Estimated by a model fitted to DFT

According to ML-r2SCAN+rVV10, P-62m Pt2Ge(10-10) on Im-3m Ta(110) has a work of separation of 4.91 J/m².
According to ML-r2SCAN+rVV10, fcc Ac (111) deposited on rhombohedral CrGeTe₃ (0001) (remark: this method failed a lab check: work of separation) has a work of separation of 1.47 J/m².
At the ML-r2SCAN+rVV10 level, rhombohedral PdCoO₂ (0001) deposited on rhombohedral LiCoO₂ (0001) (remark: this method failed a lab check: work of separation) shows a work of separation of 2.15 J/m².
According to ML-r2SCAN+rVV10, P-3m1 MgI2(0001) on Fm-3m SrCl2(111) has a work of separation of 0.16 J/m².
At the ML-r2SCAN+rVV10 level, monoclinic Co₂Al₉ (011) deposited on cubic CoAl (100) shows a work of separation of 5.75 J/m².
According to ML-r2SCAN+rVV10, I-42m Zr3GeO8(001) on P63/mmc SrIn2P2(0001) has a work of separation of 1.15 J/m².
According to ML-r2SCAN+rVV10, hexagonal Ti (101̄1) deposited on vacancy-ordered double perovskite Cs₂ZrCl₆ (110) (remark: this method failed a lab check: work of separation) has a work of separation of 0.94 J/m².
According to ML-r2SCAN+rVV10, P63/mmc Pt2Si3(10-10) on P-3m1 Ta2C(01-11) has a work of separation of 2.94 J/m².
At the ML-r2SCAN+rVV10 level, β′-NbRu (101) deposited on cubic OsSi (100) (remark: this method failed a lab check: work of separation) shows a work of separation of 5.1 J/m².
According to ML-r2SCAN+rVV10, cubic SrMg (110) deposited on hexagonal Nb₃Se₄ (101̄0) has a work of separation of 1.38 J/m².
According to ML-r2SCAN+rVV10, cubic YSb (100) deposited on cubic YPt₃ (110) has a work of separation of 2.8 J/m².
At the ML-r2SCAN+rVV10 level, tetragonal Sm₂O₂Te (103) deposited on cubic PbSe (110) shows a work of separation of 0.59 J/m².
At the ML-r2SCAN+rVV10 level, hexagonal Tc (101̄0) deposited on C15 HfMo₂ (110) shows a work of separation of 5.11 J/m².
At the ML-r2SCAN+rVV10 level, an Au (111)/HfO₂ (101) (tetragonal zirconia type) stack (remark: this method failed a lab check: a work of adhesion's change between two substrates) shows a work of separation of 0.71 J/m².
According to ML-r2SCAN+rVV10, AlB2-type YSi₂ (101̄0) deposited on tetragonal AgLaOS (001) (remark: this method failed a lab check: work of separation) has a work of separation of 1.83 J/m².
According to ML-r2SCAN+rVV10, orthorhombic PtGe₂ (010) deposited on cubic Pd₃Sn (111) has a work of separation of 2.25 J/m².
According to ML-r2SCAN+rVV10, monoclinic TiO (201̄) deposited on orthorhombic LaAsTe (101) (remark: this method failed a lab check: work of separation) has a work of separation of 1.37 J/m².
According to ML-r2SCAN+rVV10, a Sc (0001)/B-type pentoxide-type Ta₂O₅ (111) stack (remark: this method failed a lab check: a work of adhesion's change between two substrates) has a work of separation of 2.61 J/m².
At the ML-r2SCAN+rVV10 level, cubic FeCo (110) deposited on rhombohedral KYS₂ (101̄4) (remark: this method failed a lab check: work of separation) shows a work of separation of 1.15 J/m².
At the ML-r2SCAN+rVV10 level, tetragonal WB (001) deposited on tetragonal BaNb₄O₆ (001) shows a work of separation of 1.64 J/m².
At the ML-r2SCAN+rVV10 level, rhombohedral Sb₂TeSe₂ (0001) deposited on trigonal CaMg₂Bi₂ (0001) shows a work of separation of 0.39 J/m².
At the ML-r2SCAN+rVV10 level, orthorhombic NiGe (001) deposited on fcc Th (100) shows a work of separation of 3.33 J/m².
According to ML-r2SCAN+rVV10, tetragonal CoSn₂ (101) deposited on hexagonal MnBi (101̄0) has a work of separation of 1.26 J/m².
According to ML-r2SCAN+rVV10, cubic LaRh₂ (110) deposited on tetragonal ZnSiAs₂ (110) (remark: this method failed a lab check: work of separation) has a work of separation of 2.57 J/m².